# Surrogate-model predictions for real and hypothetical materials (not simulated directly)

At the ML-r2SCAN level, orthorhombic Al5 Ru3 (space group Pmmm) shows a permittivity at 633 nm (ε2) of 13.9.

At the ML-r2SCANh, of the electrons alone, at long wavelengths level, monoclinic Mo2 N5 Y1 (space group Cm) shows a birefringence of 0.399.

According to ML-r2SCAN, tetragonal Fe3 La2 Rh1 Si4 (space group P-4m2) has a reflectance (633 nm) of 48.6 %.

According to ML-r2SCAN+rVV10, monoclinic Nb2 Ni1 Se6 (space group C2/m) has a permittivity at 633 nm (ε1) of 10.7.

According to ML-r2SCAN, Cs3RbPu2Br9 (space group C2/m) has a Curie Weiss temperature of 90 K.

According to ML-r2SCAN, monoclinic C2 Sb1 Se3 Y6 (space group C2/m) has a transverse sound speed of 3.22 km/s.

At the ML-r2SCAN level, cubic Ir1 Mn1 Rh1 Zn1 (space group F-43m) shows a formation energy with spin-orbit coupling of -0.39 eV/atom.

According to ML-r2SCAN, orthorhombic O1 Se4 Sn1 Sr3 (space group Immm) has a widest phonon gap of 113 cm-1.

According to ML-HSE06, monoclinic Ra2 Rb2 Se6 U1 (space group C2/m) has a predicted least direct gap with spin-orbit coupling of 1.70 eV.

At the ML-r2SCAN shifted to the HSE06 gap level, trigonal Ga3 Mg3 Nb1 O14 Si2 (space group P321) shows a refractive index at 589 nm (across c) of 1.81.

At the ML-r2SCAN+rVV10 level, Ag(001) on Li3PO4(010) (lithiophosphate structure) (remark: this method failed a lab check) shows a work of adhesion (at most twice the metal's surface energy) of 0.485 J/m².

According to ML-HSE06, rhombohedral F6 Mn1 Ru1 (space group R-3) has a birefringence of 0.033.

According to ML-r2SCAN, orthorhombic Nb2 O2 Sc1 Y1 (space group Ibam) has a reflectance (dip in reflectance) of 41.5 %.

At the ML-r2SCAN + spin-orbit coupling level, Ba4SnP4 (space group P-43n) shows a r2SCAN gap with the coupling of 1.33 eV.

At the ML-r2SCAN+rVV10 level, rhombohedral I6 Na2 U1 (space group R-3) (at a temperature of 300 K) shows a frequency below which heat is carried (90%) of 60.2 cm-1.

At the ML-r2SCAN level, orthorhombic Au4 Hf3 V4 (space group Immm) shows a volume of 17.5 Å³ per atom.